Ce(111)/LaGaO3(010) / ML-r2SCAN+rVV10 (remark: this method failed a lab check) / work of separation W_sep 3.39 J m-2
Zr4W3Mo3Si2 (P-6m2), (0001) surface / ML-r2SCAN / E_surf 2.59 J m-2
NaSc3O3N (No. 221), v_Sc (q = 0) defect, Sc-rich / ML-r2SCAN / defect formation enthalpy ΔHf 1.82 eV
Zr3Ti/Al2O3 interface, interfacial oxygen 4.5 nm⁻² / ML-r2SCAN (remark: a learned potential made the glass) / work of separation with slabs frozen at the interface geometry 2.92 J m-2
Pb3ZrTi2O9 (No. 25), La_Pb defect / ML-r2SCAN with HSE06 band edges (remark: further charges may be stable) / transition level ε(1+/0) measured from the VBM 2.96 eV
WS2 monolayer with a Nb0.7Si0.3O2.35 overlayer / ML-r2SCAN with hybrid band edges (remark: a learned potential made the glass; this method failed a lab check) / conduction-band offset ΔEc (insulator relative to the semiconductor) 0.09 eV
glassy (SiO2)0.452(B2O3)0.161(BaO)0.258(Al2O3)0.129 / ML-r2SCAN (remark: a learned potential made the glass) / εs 6.91
Ir(001)/BaF2(111) / ML-r2SCAN+rVV10 (remark: this method failed a lab check) / work of separation W_sep 0.66 J m-2
ZnO(000-1) contacted by SnP3 / ML-r2SCAN with HSE06 band edges (remark: this method failed a lab check) / Ec − EF at the interface 0.13 eV
HfTi/HfSiO4 interface / ML-r2SCAN (remark: a learned potential made the glass; this method failed a lab check) / eWF 3.94 eV
AuSb2Se (No. 12) / ML-r2SCAN+rVV10 / predicted energy gap 0.00 eV
amorphous Ti61Sn28W11 oxide / ML-r2SCAN+rVV10 (remark: a learned potential made the glass) / E 109 GPa